Surrogate-model predictions

Calculations on Fm-3m PbS(111) on F-43m GaSb(111)A with ML-predicted r²SCAN+rVV10 yield a work per unit area to separate the interface into two free surfaces of 0.65 J/m^2.
With ML-predicted r²SCAN+rVV10, we obtain for R-3m PdCoO2(01-12) on Fm-3m Pd(111) a work per unit area to separate the interface into two free surfaces of 2.32 J/m^2.
With ML-predicted r²SCAN+rVV10, we obtain for Fm-3m LaMg3(100) grown on P4/mmm MnIr(112) a work per unit area to separate the interface into two free surfaces of 3.15 J/m^2.
With ML-predicted r²SCAN+rVV10, we obtain for Pm-3m LaPb3(110) on Pnma LaLuO3(100) (remark: this method failed a lab check: work of separation) a work per unit area to separate the interface into two free surfaces of 1.11 J/m^2.
With ML-predicted r²SCAN+rVV10, we obtain for I-43d Sc4C3(110) grown on P2/c MgWO4(110) a work per unit area to separate the interface into two free surfaces of 3.25 J/m^2.
With ML-predicted r²SCAN+rVV10, we obtain for Al3Sc(111)/YAlO3(100) (orthorhombic perovskite structure) (remark: this method failed a lab check: a work of adhesion's change between two substrates) a reversible work per unit area to separate the interface into two free surfaces of 1.47 J/m^2.
Calculations on P63/mcm Ti5Si3(10-10) on Immm CsS(101) with ML-predicted r²SCAN+rVV10 (remark: this method failed a lab check: work of separation) yield a work per unit area to separate the interface into two free surfaces of 2.23 J/m^2.
With ML-predicted r²SCAN+rVV10, we obtain for P-4m2 Si3Ge(112) [diamond structure (110)] grown on P21/m Bi2In4S9(100) a work per unit area to separate the interface into two free surfaces of 1 J/m^2.
With ML-predicted r²SCAN+rVV10, we obtain for Cmcm ScSi(001) grown on P21/m ZrS3(001) (remark: this method failed a lab check: work of separation) a work per unit area to separate the interface into two free surfaces of 1.41 J/m^2.
With ML-predicted r²SCAN+rVV10, we obtain for Fm-3m Co(100) grown on Pm-3n Mo3Ga(111) a work per unit area to separate the interface into two free surfaces of 4.31 J/m^2.
Calculations on C2/m Sc2Si2O7(110) grown on Fm-3m AgBr(111) with ML-predicted r²SCAN+rVV10 yield a work per unit area to separate the interface into two free surfaces of 0.4 J/m^2.
Calculations on I4/mmm NbGa3(112) grown on Pm-3m K3OI(100) with ML-predicted r²SCAN+rVV10 (remark: this method failed a lab check: work of separation) yield a work per unit area to separate the interface into two free surfaces of 1.84 J/m^2.